# Machine-learning estimates for real and hypothetical materials (not simulated directly)

We ran ML-r2SCAN meta-GGA on amorphous Ni64Cu36 (remark: a learned potential made the glass) and found that its formation energy per atom (E_form) is 0.16 eV/atom. When amorphous Nb41Ag17Ge42 is calculated with ML-r²SCAN+rVV10 (remark: a learned potential made the glass), the formation energy per atom (E_form) is -0.03 eV/atom. We ran ML-r2SCAN meta-GGA on amorphous Co58W10Ti9B23 (remark: a learned potential made the glass) and found that its formation energy per atom (E_form) is -0.04 eV/atom. We ran ML-r²SCAN+rVV10 on amorphous Bi42N58 (ρ = 2.413 g/cm³) (remark: a learned potential made the glass) and found that its formation energy per atom (E_form) is 0.19 eV/atom.